Machine-learning estimates for possibly hypothetical materials (not first-principles results)

Formula & Theory & Remark & Result \\
\hline
amorphous Al40Y30Si30 oxide & ML-r²SCAN & a learned potential made the glass & estimated energy gap including band tails 4.50 eV \\
non-crystalline Ge$_{43}$Se$_{29}$Si$_{14}$Te$_{14}$ & ML-r2SCAN+D3 & a learned potential made the glass & estimated energy gap excluding band tails 1.26 eV \\
non-crystalline As$_7$Ge$_{26}$Se$_{67}$ & ML-r2SCAN+D3 & a learned potential made the glass & estimated energy gap excluding band tails 1.74 eV \\
non-crystalline Ga$_8$Ge$_{43}$Se$_{49}$ & ML-r2SCAN+D3 & a learned potential made the glass & estimated energy gap excluding band tails 1.50 eV \\
non-crystalline As$_{33}$Te$_{67}$ & ML-r2SCAN+D3 & a learned potential made the glass & estimated energy gap excluding band tails 0.94 eV \\
amorphous Sb63Al37 oxynitride with 20% N & ML-HSE & a learned potential made the glass & estimated energy gap including band tails 3.02 eV \\
amorphous Si42Y29Sr29 oxynitride with 25% N & ML-r²SCAN & a learned potential made the glass & estimated energy gap including band tails 3.19 eV \\
non-crystalline As$_{22}$Ga$_5$Ge$_{29}$Se$_{44}$ & ML-HSE & a learned potential made the glass & estimated energy gap excluding band tails 1.87 eV \\
non-crystalline Se$_{77}$Te$_{23}$ & ML-r2SCAN+D3 & a learned potential made the glass & estimated energy gap excluding band tails 1.21 eV \\
non-crystalline SiAlYO$_x$N$_y$ (Si:Al:Y = 68:23:9, O:N = 61:39) & ML-HSE & a learned potential made the glass & estimated energy gap including band tails 4.48 eV \\
non-crystalline SiYO$_x$N$_y$ (Si:Y = 66:34, O:N = 86:14) & ML-HSE & a learned potential made the glass & estimated energy gap including band tails 4.90 eV \\
amorphous Si42Ga10Se48 & ML-r2SCAN+D3 & a learned potential made the glass & estimated energy gap excluding band tails 1.83 eV \\
amorphous Sb92Sc8 oxynitride with 35% N & ML-HSE & a learned potential made the glass & estimated energy gap including band tails 2.56 eV \\
non-crystalline TaSrO$_x$N$_y$ (Ta:Sr = 54:46, O:N = 67:33) & ML-HSE & a learned potential made the glass & estimated energy gap including band tails 3.66 eV \\
amorphous As19Sb9Si7Se40Te25 & ML-r2SCAN+D3 & a learned potential made the glass & estimated energy gap excluding band tails 1.40 eV \\
amorphous Al45Mg35La16As4 oxide & ML-r²SCAN & a learned potential made the glass & estimated energy gap including band tails 3.83 eV \\